Learned estimates of DFT results for real and hypothetical materials (not simulated directly):

ML-r²SCAN run on K2InCr2ScSe8 (space group C2), (100) surface finished: DFT-r2SCAN adsorption energy of atomic hydrogen = -0.13 eV
an ML model of the study of adsorption in HSE06+D4 (starting from r2SCAN's structures) run on SrMgGe2Bi2O9 (134) (space group Cm) finished: HSE06-D4 adsorption energy of CO = -0.64 eV
an ML model of the study of adsorption in HSE06+D4 (starting from r2SCAN's structures) run on AlNiCo2 (110) (space group Fm-3m) finished: energy change on oxygen adsorption using the HSE06 hybrid functional with Grimme's D4 dispersion = -0.53 eV
ML-RPBE run on Al3GeTe2 (01-11) (space group P3m1) finished: CO adsorption energy (RPBE) = -0.37 eV
an ML model of the study of adsorption in HSE06 (starting from r2SCAN's structures) run on RhCu (space group R-3m), (0001) surface finished: ΔE_ads(OH) at the HSE06 level = 0.18 eV
an ML model of the study of adsorption in HSE06 (starting from r2SCAN's structures) run on Bi10Cu11Sb2Se23 (space group Pm), (001) surface finished: E_ads(H) from HSE06 = -0.13 eV
an ML model of the study of adsorption in HSE06+D4 (starting from r2SCAN's structures) run on La8RuPd2C (space group P2/m), (20-1) surface finished: energy change on oxygen adsorption using the HSE06 hybrid functional with Grimme's D4 dispersion = -3.20 eV
ML-r²SCAN run on Hg3Ni2Ti (100) (space group Fd-3m) finished: ΔE_OOH* (r2SCAN) = 2.94 eV
ML-RPBE run on CeReSb (space group I4/mmm), (112) surface finished: DFT-RPBE adsorption energy E_ads of H = -0.83 eV
ML-RPBE run on Fe6SnGeW2 (010) (space group Pmn21) finished: OH adsorption energy (RPBE) = -0.18 eV
ML-r²SCAN run on SnNiErH (01-12) (space group P-3m1) finished: DFT-r2SCAN adsorption energy of atomic fluorine = -2.35 eV
an ML model of the study of adsorption in HSE06 (starting from r2SCAN's structures) run on Mg6Sb5Se (40-1) (space group C2/m) finished: ΔE_ads(CO) at the HSE06 level = -0.37 eV
ML-RPBE run on Al3CuPd2Y3 (10-10) (space group P-62m) finished: OH adsorption energy (RPBE) = -2.02 eV
ML-RPBE run on Fe5GeSi4 (001) (space group P212121) finished: OH adsorption energy (RPBE) = -0.34 eV
ML-RPBE run on Hf5AuSb3 (space group P63/mcm), (11-22) surface finished: DFT-RPBE adsorption energy E_ads of H = -0.93 eV
ML-RPBE run on La2Zr3N4 (space group C2/m), (010) surface finished: DFT-RPBE adsorption energy E_ads of O = -2.77 eV
an ML model of the study of adsorption in HSE06 (starting from r2SCAN's structures) run on Au2Cu8Pt (011) (space group Immm) finished: E_ads(S) from HSE06 = -1.18 eV
ML-RPBE run on RhSn2 (001) (space group I4/mmm) finished: DFT-RPBE adsorption energy E_ads of C = 4.06 eV
ML-RPBE run on Au5Sb4 (310) (space group I4/m) finished: DFT-RPBE adsorption energy E_ads of O = 1.05 eV
an ML model of the study of adsorption in HSE06 (starting from r2SCAN's structures) run on Rb5F (0001) (space group P-3m1) finished: ΔE_ads(CO) at the HSE06 level = -0.09 eV
ML-RPBE run on RhPt3Al2Ce4 (001) (space group Immm) finished: DFT-RPBE adsorption energy E_ads of N = -1.62 eV
ML-RPBE run on Sn3Zr4Ge (100) (space group Pmm2) finished: OH adsorption energy (RPBE) = -1.30 eV
an ML model of the study of adsorption in HSE06+D4 (starting from r2SCAN+rVV10's structures) run on RuVB4 (01-12) (space group P-3m1) finished: energy change on oxygen adsorption using the HSE06 hybrid functional with Grimme's D4 dispersion = -1.17 eV
ML-RPBE run on Ni5Te8 (111) (space group F-43m) finished: DFT-RPBE adsorption energy E_ads of N = 1.89 eV
an ML model of the study of adsorption in HSE06 (starting from r2SCAN's structures) run on La4Ga3Rh8S3 (space group Cmce), (110) surface finished: E_ads(O) from HSE06 = -0.82 eV
ML-RPBE run on PtNi3O4 (100) (space group Pm-3m) finished: DFT-RPBE adsorption energy E_ads of Cl = -0.43 eV
ML-RPBE run on tellurium disulfide (110) (space group I-42d) finished: DFT-RPBE adsorption energy E_ads of H = 0.40 eV
ML-RPBE run on PtCo (101) (space group P4/mmm) finished: DFT-RPBE adsorption energy E_ads of H = -0.30 eV
ML-RPBE run on CuSb (space group Cmcm), (111) surface finished: DFT-RPBE adsorption energy E_ads of H = 0.29 eV
an ML model of the study of adsorption in HSE06+D4 (starting from r2SCAN+rVV10's structures) run on boron (11-20) (space group P63/mmc) finished: energy change on hydrogen adsorption using the HSE06 hybrid functional with Grimme's D4 dispersion = -0.87 eV
an ML model of the study of adsorption in HSE06 (starting from r2SCAN's structures) run on strontium cyanamide (100) (space group Pnma) finished: E_ads(F) from HSE06 = 1.24 eV
ML-r²SCAN run on Al4Ta3Mn (104) (space group P4/mmm) finished: DFT-r2SCAN adsorption energy of atomic oxygen = -2.32 eV